crystal & method & remark & result \\
\hline
junction between Ga$_{0.3125}$In$_{0.6875}$As and In$_{0.875}$Ga$_{0.125}$As$_{0.5625}$P$_{0.4375}$, (001) orientation, at the in-plane lattice constant of AlP & ML-HSE06 with spin–orbit coupling & this method failed a lab check & VBO (In$_{0.6875}$Ga$_{0.3125}$As relative to In$_{0.875}$Ga$_{0.125}$As$_{0.5625}$P$_{0.4375}$) 0.20 eV \\
junction between Mg$_{0.25}$Cd$_{0.75}$S and Al$_{0.0625}$In$_{0.9375}$As, (001) orientation, at the in-plane lattice constant of GaSb & ML-HSE06 with spin–orbit coupling & this method failed a lab check & VBO (Cd$_{0.75}$Mg$_{0.25}$S relative to In$_{0.9375}$Al$_{0.0625}$As) -1.33 eV \\
junction between InP$_{0.875}$As$_{0.125}$ and In$_{0.9375}$Al$_{0.0625}$As$_{0.1875}$P$_{0.8125}$, (110) orientation, at the in-plane lattice constant of InAs & ML-HSE06 with spin–orbit coupling & this method failed a lab check & VBO (InAs$_{0.125}$P$_{0.875}$ relative to In$_{0.9375}$Al$_{0.0625}$As$_{0.1875}$P$_{0.8125}$) -0.01 eV \\
junction between GaSb$_{0.75}$As$_{0.25}$ and Mg$_{0.3125}$Hg$_{0.6875}$S, (001) orientation, at the in-plane lattice constant of Si$_{0.5}$Ge$_{0.5}$ & ML-HSE06 with spin–orbit coupling & this method failed a lab check & VBO (GaAs$_{0.25}$Sb$_{0.75}$ relative to Hg$_{0.6875}$Mg$_{0.3125}$S) 1.69 eV \\
junction between GaP$_{0.75}$As$_{0.25}$ and germanium, (001) orientation, at the in-plane lattice constant of GaAs & ML-HSE06 with spin–orbit coupling & this method failed a lab check & VBO (GaAs$_{0.25}$P$_{0.75}$ relative to Ge) -0.76 eV \\
Mg0.125Cd0.1875Zn0.6875O/Al0.4375Ga0.5625N on Cd0.125Zn0.875O(0001) & ML-HSE06 with spin–orbit coupling & this method failed a lab check & VBO (Mg$_{0.125}$Cd$_{0.1875}$Zn$_{0.6875}$O relative to Al$_{0.4375}$Ga$_{0.5625}$N) 0.14 eV \\
junction between GaSb$_{0.3125}$P$_{0.6875}$ and Ga$_{0.375}$Al$_{0.625}$Sb, (001) orientation, at the in-plane lattice constant of GaAs & ML-HSE06 with spin–orbit coupling & this method failed a lab check & VBO (GaP$_{0.6875}$Sb$_{0.3125}$ relative to Al$_{0.625}$Ga$_{0.375}$Sb) -0.66 eV \\
In0.125Al0.875As0.4375Sb0.5625/Hg0.6875Zn0.3125S0.875Te0.125 on InP(110) & ML-HSE06 with spin–orbit coupling & this method failed a lab check & VBO (In$_{0.125}$Al$_{0.875}$As$_{0.4375}$Sb$_{0.5625}$ relative to Hg$_{0.6875}$Zn$_{0.3125}$S$_{0.875}$Te$_{0.125}$) 0.75 eV \\
In0.375Al0.625P/GaP on In0.3125Ga0.6875As(110) & ML-HSE06 with spin–orbit coupling & this method failed a lab check & VBO (In$_{0.375}$Al$_{0.625}$P relative to GaP) -0.46 eV \\
junction between In$_{0.125}$Al$_{0.125}$Ga$_{0.75}$As and Al$_{0.625}$Ga$_{0.375}$P$_{0.75}$Sb$_{0.25}$, (001) orientation, at the in-plane lattice constant of AlAs$_{0.75}$P$_{0.25}$ & ML-HSE06 with spin–orbit coupling & this method failed a lab check & VBO (In$_{0.125}$Al$_{0.125}$Ga$_{0.75}$As relative to Al$_{0.625}$Ga$_{0.375}$P$_{0.75}$Sb$_{0.25}$) 0.21 eV \\
junction between cadmium sulfide and AlSb$_{0.625}$As$_{0.375}$, (001) orientation, at the in-plane lattice constant of InP & ML-HSE06 with spin–orbit coupling & this method failed a lab check & VBO (CdS relative to AlAs$_{0.375}$Sb$_{0.625}$) -1.65 eV \\
junction between In$_{0.625}$Al$_{0.0625}$Ga$_{0.3125}$P and GaP$_{0.6875}$As$_{0.3125}$, (001) orientation, at the in-plane lattice constant of InP & ML-HSE06 with spin–orbit coupling & this method failed a lab check & VBO (In$_{0.625}$Al$_{0.0625}$Ga$_{0.3125}$P relative to GaAs$_{0.3125}$P$_{0.6875}$) -0.37 eV \\
junction between Ga$_{0.625}$Al$_{0.375}$As and Al$_{0.25}$In$_{0.75}$P, (110) orientation, at the in-plane lattice constant of GaP & ML-HSE06 with spin–orbit coupling & this method failed a lab check & VBO (Al$_{0.375}$Ga$_{0.625}$As relative to In$_{0.75}$Al$_{0.25}$P) 0.29 eV \\
junction between cadmium telluride and Cd$_{0.75}$Hg$_{0.25}$Te, (001) orientation, at the in-plane lattice constant of CdTe & ML-HSE06 with spin–orbit coupling & this method failed a lab check & VBO (CdTe relative to Hg$_{0.25}$Cd$_{0.75}$Te) -0.14 eV \\
junction between In$_{0.8125}$Al$_{0.1875}$As$_{0.375}$P$_{0.625}$ and aluminum antimonide, (001) orientation, at the in-plane lattice constant of GaSb & ML-HSE06 with spin–orbit coupling & this method failed a lab check & VBO (In$_{0.8125}$Al$_{0.1875}$As$_{0.375}$P$_{0.625}$ relative to AlSb) -0.38 eV \\
junction between Cd$_{0.4375}$Hg$_{0.5625}$Se and aluminum arsenide, (001) orientation, at the in-plane lattice constant of InP & ML-HSE06 with spin–orbit coupling & this method failed a lab check & VBO (Hg$_{0.5625}$Cd$_{0.4375}$Se relative to AlAs) 0.04 eV \\
junction between In$_{0.125}$Al$_{0.5}$Ga$_{0.375}$As and Al$_{0.75}$In$_{0.25}$P, (001) orientation, at the in-plane lattice constant of GaAs & ML-HSE06 with spin–orbit coupling & this method failed a lab check & VBO (In$_{0.125}$Al$_{0.5}$Ga$_{0.375}$As relative to In$_{0.25}$Al$_{0.75}$P) 0.62 eV \\
junction between GaSb$_{0.5}$As$_{0.5}$ and Al$_{0.6875}$In$_{0.3125}$As, (001) orientation, at the in-plane lattice constant of In$_{0.75}$Al$_{0.25}$As & ML-HSE06 with spin–orbit coupling & this method failed a lab check & VBO (GaAs$_{0.5}$Sb$_{0.5}$ relative to In$_{0.3125}$Al$_{0.6875}$As) 0.64 eV \\
junction between Ga$_{0.6875}$In$_{0.3125}$As and AlP$_{0.4375}$As$_{0.5625}$, (001) orientation, at the in-plane lattice constant of In$_{0.25}$Al$_{0.75}$As & ML-HSE06 with spin–orbit coupling & this method failed a lab check & VBO (In$_{0.3125}$Ga$_{0.6875}$As relative to AlAs$_{0.5625}$P$_{0.4375}$) 0.62 eV \\
junction between Al$_{0.9375}$In$_{0.0625}$As and Ga$_{0.875}$In$_{0.125}$Sb, (001) orientation, at the in-plane lattice constant of GaSb & ML-HSE06 with spin–orbit coupling & this method failed a lab check & VBO (In$_{0.0625}$Al$_{0.9375}$As relative to In$_{0.125}$Ga$_{0.875}$Sb) -0.85 eV \\
junction between GaSb$_{0.75}$As$_{0.25}$ and Al$_{0.4375}$Ga$_{0.5625}$As$_{0.6875}$P$_{0.3125}$, (001) orientation, at the in-plane lattice constant of Ge & ML-HSE06 with spin–orbit coupling & this method failed a lab check & VBO (GaAs$_{0.25}$Sb$_{0.75}$ relative to Al$_{0.4375}$Ga$_{0.5625}$As$_{0.6875}$P$_{0.3125}$) 1.23 eV \\
junction between Al$_{0.75}$In$_{0.25}$N and Ga$_{0.5625}$Al$_{0.4375}$N, (0001) orientation, at the in-plane lattice constant of GaN & ML-HSE06 with spin–orbit coupling & this method failed a lab check & VBO (In$_{0.25}$Al$_{0.75}$N relative to Al$_{0.4375}$Ga$_{0.5625}$N) 0.11 eV \\
junction between Cd$_{0.6875}$Zn$_{0.3125}$S and aluminum arsenide, (001) orientation, at the in-plane lattice constant of Si & ML-HSE06 with spin–orbit coupling & this method failed a lab check & VBO (Zn$_{0.3125}$Cd$_{0.6875}$S relative to AlAs) -1.06 eV \\
In0.375Ga0.625Sb/AlSb on InAs(001) & ML-HSE06 with spin–orbit coupling & this method failed a lab check & VBO (In$_{0.375}$Ga$_{0.625}$Sb relative to AlSb) 0.58 eV \\
Zn0.0625Mg0.9375S0.875Se0.125/AlAs0.5P0.5 on GaAs(110) & ML-HSE06 with spin–orbit coupling & this method failed a lab check & VBO (Zn$_{0.0625}$Mg$_{0.9375}$S$_{0.875}$Se$_{0.125}$ relative to AlAs$_{0.5}$P$_{0.5}$) -1.85 eV \\
junction between CdTe$_{0.3125}$S$_{0.6875}$ and AlSb$_{0.625}$As$_{0.375}$, (001) orientation, at the in-plane lattice constant of InP & ML-HSE06 with spin–orbit coupling & this method failed a lab check & VBO (CdS$_{0.6875}$Te$_{0.3125}$ relative to AlAs$_{0.375}$Sb$_{0.625}$) -0.75 eV \\
junction between GaSb$_{0.8125}$As$_{0.1875}$ and Al$_{0.1875}$In$_{0.8125}$As, (001) orientation, at the in-plane lattice constant of In$_{0.375}$Ga$_{0.625}$As & ML-HSE06 with spin–orbit coupling & this method failed a lab check & VBO (GaAs$_{0.1875}$Sb$_{0.8125}$ relative to In$_{0.8125}$Al$_{0.1875}$As) 0.73 eV \\
junction between Al$_{0.375}$Ga$_{0.625}$As$_{0.875}$P$_{0.125}$ and In$_{0.3125}$Al$_{0.375}$Ga$_{0.3125}$As$_{0.6875}$Sb$_{0.3125}$, (001) orientation, at the in-plane lattice constant of InP & ML-HSE06 with spin–orbit coupling & this method failed a lab check & VBO (Al$_{0.375}$Ga$_{0.625}$As$_{0.875}$P$_{0.125}$ relative to In$_{0.3125}$Al$_{0.375}$Ga$_{0.3125}$As$_{0.6875}$Sb$_{0.3125}$) -0.23 eV \\
junction between CdTe$_{0.0625}$S$_{0.9375}$ and Zn$_{0.6875}$Hg$_{0.3125}$Se, (001) orientation, at the in-plane lattice constant of In$_{0.375}$Al$_{0.625}$As & ML-HSE06 with spin–orbit coupling & this method failed a lab check & VBO (CdS$_{0.9375}$Te$_{0.0625}$ relative to Hg$_{0.3125}$Zn$_{0.6875}$Se) -0.45 eV \\
InAs/Al0.5625Ga0.4375As0.125Sb0.875 on GaSb(001) & ML-HSE06 with spin–orbit coupling & this method failed a lab check & VBO (InAs relative to Al$_{0.5625}$Ga$_{0.4375}$As$_{0.125}$Sb$_{0.875}$) -0.31 eV \\
junction between In$_{0.625}$Ga$_{0.375}$As$_{0.625}$Sb$_{0.375}$ and In$_{0.5625}$Al$_{0.4375}$As$_{0.875}$Sb$_{0.125}$, (001) orientation, at the in-plane lattice constant of GaAs & ML-HSE06 with spin–orbit coupling & this method failed a lab check & VBO (In$_{0.625}$Ga$_{0.375}$As$_{0.625}$Sb$_{0.375}$ relative to In$_{0.5625}$Al$_{0.4375}$As$_{0.875}$Sb$_{0.125}$) 0.56 eV \\
In0.1875Ga0.8125As/In0.1875Al0.8125P on In0.25Ga0.75As(001) & ML-HSE06 with spin–orbit coupling & this method failed a lab check & VBO (In$_{0.1875}$Ga$_{0.8125}$As relative to In$_{0.1875}$Al$_{0.8125}$P) 0.73 eV \\